Estimates for ideal, clean interfaces

MgTa2O6 (101) (P42/mnm) covered by ZrS3 (001) (P21/m); surrogate r²SCAN+rVV10; W_sep: 0.24 J/m²
Cu (100) (Fm-3m) covered by TiGe2 (111) (Fddd); surrogate r²SCAN+rVV10; W_sep: 2.69 J/m²
Fm-3m Ir(100) on I-4 ZnAl2Se4(100); surrogate r²SCAN+rVV10 (remark: this method failed a lab check: work of separation); W_sep: 2.39 J/m²
Cu2WS4 (001) (I-42m) covered by YB2 (11-20) (P6/mmm); surrogate r²SCAN+rVV10 (remark: this method failed a lab check: work of separation); W_sep: 1.59 J/m²
TbTe (100) (Fm-3m) covered by WC (11-20) (P-6m2); surrogate r²SCAN+rVV10; W_sep: 2.07 J/m²
OsP2 (101) (Pnnm) covered by CrN (100) (Fm-3m); surrogate r²SCAN+rVV10; W_sep: 1.88 J/m²
Nd2O2S (0001) (P-3m1) covered by Ta (110) (Im-3m); surrogate r²SCAN+rVV10 (remark: this method failed a lab check: work of separation); W_sep: 1.88 J/m²
Ti (0001)/Ta-terminated tungsten carbide-type TaN (10−12); surrogate r²SCAN+rVV10 (remark: this method has passed no lab check, and failed one on pairs that react); W_sep: 4.23 J/m²
ScF3 (100) (Pm-3m) covered by ZrIr3 (100) (Pm-3m); surrogate r²SCAN+rVV10 (remark: this method failed a lab check: work of separation); W_sep: 0.96 J/m²
Ca (001)/YB2 (10−11); surrogate r²SCAN+rVV10 (remark: this method has passed no lab check, and failed one on pairs that react); W_sep: 1.71 J/m²
GdScO3 (001) (Pnma) covered by Sr2TiO4 (001) (I4/mmm); surrogate r²SCAN+rVV10; W_sep: 1.09 J/m²
NaO (10-10) (P-62m) covered by LuNiSb (110) (F-43m); surrogate r²SCAN+rVV10; W_sep: 2.09 J/m²
TiSi2 (001) (Fddd) covered by Ir (110) (Fm-3m); surrogate r²SCAN+rVV10; W_sep: 5.13 J/m²
P63/mmc Nd(0001) on Fm-3m PrN(100); surrogate r²SCAN+rVV10 (remark: this method failed a lab check: work of separation); W_sep: 1.52 J/m²
AlInN2 (110) (Pmc21) [wurtzite (10-10)] covered by LaCu2 (10-11) (P6/mmm); surrogate r²SCAN+rVV10 (remark: this method failed a lab check: work of separation); W_sep: 2.54 J/m²
Pm-3m Ti3AlC(110) on Fm-3m Al(100); surrogate r²SCAN+rVV10; W_sep: 3.9 J/m²
P-3m1 Sc2C(0001) on Pnma Cr3C2(001); surrogate r²SCAN+rVV10; W_sep: 3.55 J/m²
WC (11-20) (P-6m2) covered by FePt (100) (P4/mmm); surrogate r²SCAN+rVV10; W_sep: 4.58 J/m²
LaLuO3 (100) (Pnma) covered by LaCuOS (102) (P4/nmm); surrogate r²SCAN+rVV10; W_sep: 1.2 J/m²
C2/c GdNbO4(010) on R-3m RbDyS2(11-20); surrogate r²SCAN+rVV10; W_sep: 0.67 J/m²
YCuS2 (100) (Pnma) covered by K2HgO2 (001) (I4/mmm); surrogate r²SCAN+rVV10; W_sep: 0.34 J/m²
MgAu (100) (Pm-3m) covered by Zr (0001) (P63/mmc); surrogate r²SCAN+rVV10; W_sep: 3.16 J/m²
P (010) (Cmce) covered by Cu2GeSe3 (010) (Cc); surrogate r²SCAN+rVV10; W_sep: 0.24 J/m²
P21/m Ir4Si5(100) on P213 CoSi(111); surrogate r²SCAN+rVV10; W_sep: 3.51 J/m²
Cmcm HfTe5(010) on Fm-3m Al(100); surrogate r²SCAN+rVV10; W_sep: 0.45 J/m²
YB12 (110) (Fm-3m) covered by ThTe (110) (Pm-3m); surrogate r²SCAN+rVV10; W_sep: 3.36 J/m²
Cu (110) (Fm-3m) covered by HfSi2 (001) (Cmcm); surrogate r²SCAN+rVV10; W_sep: 3.06 J/m²
Fm-3m CaF2(111) on Fm-3m LiBr(110); surrogate r²SCAN+rVV10; W_sep: 0.34 J/m²
CoAl (110)/Sn-terminated SrSnO3 (010); surrogate r²SCAN+rVV10 (remark: this method failed a lab check: a work of adhesion's change between two substrates); W_sep: 2.13 J/m²
P-3m1 CaMg2Sb2(0001) on R-3m Ba2NF(01-12); surrogate r²SCAN+rVV10; W_sep: 0.71 J/m²
BaMoO4 (101) (I41/a) covered by Pd (100) (Fm-3m); surrogate r²SCAN+rVV10 (remark: this method failed a lab check: work of separation); W_sep: 0.74 J/m²
Ti2AlC (0001) (P63/mmc) covered by ThIr5 (10-10) (P6/mmm); surrogate r²SCAN+rVV10; W_sep: 5.68 J/m²